{"compound": "BiCl", "space_group": "P2_1/c", "method": "ML-r2SCANh", "estimated bandgap [eV]": 1.67}